Machine-learning estimates for known or invented materials

Formula; Space group; System; Method; Remark; Result
hexagonal Se6Sn2As; P-62m, hexagonal; -; ML-r²SCAN; -; estimated E_g 0.00 eV
LaScO3–SrZr0.75Ti0.25O3 heterointerface, (001) orientation, at the in-plane lattice constant of BaSnO3; -; -; an ML model of a dielectric-dependent hybrid with spin–orbit coupling; this method failed a lab check; ΔE_v (LaScO3 relative to SrZr0.75Ti0.25O3) 0.23 eV
tetragonal Hf2IrSi2; P4/mbm, tetragonal; (310)-oriented surface; ML-r²SCAN; -; vacuum work function 4.24 eV
orthorhombic HfW2; Cmcm, orthorhombic; pair of W_Hf and Hf_W antisite defects, charge: 0; ML-r²SCAN; -; swap energy ΔE_swap for two nearby atoms 1.81 eV
monoclinic CuAgTe6Pd11; Pm, monoclinic; (012)-oriented surface; ML-r²SCAN; -; r2SCAN-calculated hydrogen adsorption energy ΔE_H -0.27 eV
P4/mmm MnIr(110) on P42/mnm SnO2(101), fit 3; -; -; ML-r²SCAN+rVV10; this method failed a lab check; interfacial work of separation 2.67 J/m2
tetragonal Nb2Zn3; I4/mmm, tetragonal; (100)-oriented surface; ML-r²SCAN; -; vacuum work function 4.04 eV
Ag3In/diamond(111); -; -; ML-r²SCAN with HSE06 band edges; this method failed a lab check; E_c − E_F at the interface 4.06 eV
amorphous In72Sb15Co13 oxide; -; -; ML-r²SCAN+rVV10; a learned potential made the glass; formation energy -1.77 eV per atom
K(110)/Y-terminated YB2(0001) (aluminium diboride type) interface; -; -; ML-r²SCAN+rVV10; this method failed a lab check; interfacial work of separation 0.70 J/m2
tetragonal BaPb4Se5; I4/m, tetragonal; -; ML-r²SCAN+rVV10; -; modulus of rigidity 25.6 GPa
orthorhombic nickel orthovanadate; Cmce, orthorhombic; -; ML-PBEsol+U; -; high-frequency dielectric constant 5.33